Estimated by a model fitted to DFT

At the ML-estimated r2SCAN+rVV10 level, Fm-3m ZrN(100) on Ia-3 In2O3(100) (remark: this method failed a lab check: work of separation) shows a work of separation (WoS) of 2 J/m2.

According to ML-estimated r2SCAN+rVV10, rhombohedral PdCoO$_2$(0001) on trigonal PtSe$_2$(0001) has a work of separation (WoS) of 2.5 J/m2.

At the ML-estimated r2SCAN+rVV10 level, Pd(111) bonded to TaN-terminated TaN(10$\bar{1}$1) (tungsten carbide structure) (remark: this method has passed no lab check, and failed one on pairs that react) shows an interfacial cleavage energy of 3.6 J/m2.

At the ML-estimated r2SCAN+rVV10 level, cubic BaNbO$_3$(110) on rhombohedral AlF$_3$(10$\bar{1}$4) (remark: this method failed a lab check: work of separation) shows a work of separation (WoS) of 1.5 J/m2.

According to ML-estimated r2SCAN+rVV10, tetragonal Nb$_4$O$_5$(101) on triclinic Bi$_4$O$_7$(010) (remark: this method failed a lab check: work of separation) has a work of separation (WoS) of 3.4 J/m2.

According to ML-estimated r2SCAN+rVV10, hexagonal PbI$_2$(0001) on cubic C(111) has a work of separation (WoS) of 0.5 J/m2.

At the ML-estimated r2SCAN+rVV10 level, bcc V(110) on trigonal TiTe$_2$(0001) shows a work of separation (WoS) of 2 J/m2.

According to ML-estimated r2SCAN+rVV10, I4/mcm Pt3Ge(101) on Pm-3m CuAu3(100) has a work of separation (WoS) of 3 J/m2.

At the ML-estimated r2SCAN+rVV10 level, orthorhombic GeSe(100) on cubic CdTe(110) shows a work of separation (WoS) of 0.3 J/m2.

At the ML-estimated r2SCAN+rVV10 level, fcc Cu(100) on antifluorite Na$_2$Te(111) (remark: this method failed a lab check: work of separation) shows a work of separation (WoS) of 0.7 J/m2.

According to ML-estimated r2SCAN+rVV10, rhombohedral AgScO$_2$(01$\bar{1}$2) on monoclinic In$_2$Ge$_2$O$_7$(010) has a work of separation (WoS) of 1.4 J/m2.

According to ML-estimated r2SCAN+rVV10, hexagonal WC(10$\bar{1}$1) on TaN(10$\bar{1}$0) (P$\bar{6}$2m) has a work of separation (WoS) of 4.8 J/m2.

According to ML-estimated r2SCAN+rVV10, tetragonal TaMoN(001) on hexagonal TiB$_2$(0001) has a work of separation (WoS) of 3.9 J/m2.

According to ML-estimated r2SCAN+rVV10, Cmcm CrB(021) on I4/mcm Ta2Ni(110) has a work of separation (WoS) of 7.1 J/m2.

At the ML-estimated r2SCAN+rVV10 level, CsCl-type PrCd(100) on trigonal CaCd$_2$Sb$_2$(0001) (remark: this method failed a lab check: work of separation) shows a work of separation (WoS) of 1.7 J/m2.

According to ML-estimated r2SCAN+rVV10, hexagonal Zr(0001) on cubic LaSb(100) has a work of separation (WoS) of 2 J/m2.

According to ML-estimated r2SCAN+rVV10, P-62m Pd2Ge(11-21) on P3121 Te(10-10) (remark: this method failed a lab check: work of separation) has a work of separation (WoS) of 1.1 J/m2.

At the ML-estimated r2SCAN+rVV10 level, I-43m Ca4Al6O13(100) on R-3m RbLaS2(10-14) shows a work of separation (WoS) of 1 J/m2.

According to ML-estimated r2SCAN+rVV10, hexagonal Zr$_5$Ge$_3$(10$\bar{1}$0) on tetragonal BiOBr(001) (remark: this method failed a lab check: work of separation) has a work of separation (WoS) of 1.2 J/m2.

According to ML-estimated r2SCAN+rVV10, P6/mmm ZrB2(0001) on R-3m B6As(0001) (remark: this method failed a lab check: work of separation) has a work of separation (WoS) of 5.3 J/m2.

According to ML-estimated r2SCAN+rVV10, monoclinic VS$_4$(11$\bar{1}$) on TiO$_2$(101) (P4$_2$/mnm) has a work of separation (WoS) of 0.3 J/m2.

According to ML-estimated r2SCAN+rVV10, hcp Er(0001) on tetragonal Ni$_3$P(100) has a work of separation (WoS) of 3.9 J/m2.

According to ML-estimated r2SCAN+rVV10, P4/mbm Ta3B2(111) on C2/m NbAs2(001) has a work of separation (WoS) of 3.8 J/m2.

At the ML-estimated r2SCAN+rVV10 level, rhombohedral NdAlO$_3$(11$\bar{2}$0) on cubic ScNiBi(110) shows a work of separation (WoS) of 1.4 J/m2.